Estimated by a model fitted to DFT

beta-gallium oxide, Cr-Mg pair (Cr_i–Mg_Ga) by ML-predicted DFT-HSE06 → binding energy of the complex (neutral pair from neutral constituents, energy cost of separating the pair) 3.67 eV
2H-tungsten diselenide, Re-La pair (Re_W–La_W) by estimated DFT-HSE06 → binding energy of the complex (Fermi energy at the conduction band edge, energy cost of separating the pair) 0.56 eV
ZrSiO4 (space group I41/amd), La on Zr's site next to interstitial Ni by surrogate DFT-HSE06 → binding energy of the complex (Fermi energy at the valence band edge, energy cost of separating the pair) 0.88 eV
cuprite cuprous oxide, Ca-Br pair (Ca_Cu–Br_O) by ML-estimated DFT-HSE06 → binding energy of the complex ((Br_O-Ca_Cu)⁰ formed from Br_O⁻¹ + Ca_Cu⁺¹, energy cost of separating the pair) 0.81 eV
zinc blende cadmium telluride (space group F-43m), C-Be pair (C_i–Be_Cd) by ML-estimated DFT-HSE06 → binding energy of the complex ((Be_Cd-C_i)⁰ formed from Be_Cd⁰ + C_i⁰, energy cost of separating the pair) 0.5 eV
monoclinic zirconia, W-Re pair (W_Zr–Re_Zr) by surrogate DFT-HSE06 → binding energy of the complex ((Re_Zr-W_Zr)⁺⁵ formed from Re_Zr⁺³ + W_Zr⁺², energy cost of separating the pair) -0.85 eV
HfSiO4 (space group I41/amd), interstitial N next to interstitial vanadium (V, which isn't a vacancy) by ML-estimated DFT-HSE06 → binding energy of the complex (Fermi energy at the valence band edge, energy cost of separating the pair) -2.59 eV
rutile TiO2, C on O's site next to K on Ti's site by estimated DFT-HSE06 → binding energy of the complex ((C_O-K_Ti)⁺⁵ formed from C_O⁺⁶ + K_Ti⁻¹, energy cost of separating the pair) 1.56 eV
cubic boron arsenide (space group F-43m), Sc-N pair (Sc_B–N_As) by ML-predicted DFT-HSE06 → binding energy of the complex (neutral pair from neutral constituents, energy cost of separating the pair) 1.22 eV
alpha-quartz silica (space group P3221), Sc-Sc pair (Sc_Si–Sc_Si) by estimated DFT-HSE06 → binding energy of the complex ((Sc_Si-Sc_Si)⁻¹ formed from Sc_Si⁻¹ + Sc_Si⁰, energy cost of separating the pair) 0.68 eV
3C-silicon carbide (space group F-43m), Zn-Ge pair (Zn_C–Ge_Si) by surrogate DFT-HSE06 → binding energy of the complex (Fermi energy at the valence band edge, energy cost of separating the pair) 0.16 eV
diamond (carbon), F-B pair (F_i–B_C) by estimated DFT-HSE06 → binding energy of the complex ((B_C-F_i)⁻² formed from B_C⁻¹ + F_i⁻¹, energy cost of separating the pair) -1.4 eV
2H-MoS2 (space group P63/mmc), Sb on Mo's site next to interstitial vanadium (V, which isn't a vacancy) by ML-predicted DFT-HSE06 → binding energy of the complex (Fermi energy at the valence band edge, energy cost of separating the pair) 0.95 eV
rhombohedral perovskite lanthanum aluminate, Na-Ag pair (Na_i–Ag_La) by ML-estimated DFT-HSE06 → binding energy of the complex ((Ag_La-Na_i)⁺¹ formed from Ag_La⁰ + Na_i⁺¹, energy cost of separating the pair) 0.66 eV
corundum (alumina), Fe-Cl pair (Fe_i–Cl_O) by ML-estimated DFT-HSE06 → binding energy of the complex (Fermi energy at the conduction band edge, energy cost of separating the pair) 0.78 eV
CuAu-I ordered In0.5Ga0.5As (space group P-4m2), Sc-B pair (Sc_In–B_In), ordered alloy structure by ML-estimated DFT-HSE06 → binding energy of the complex ((B_In-Sc_In)⁰ formed from B_In⁰ + Sc_In⁰, energy cost of separating the pair) -0.03 eV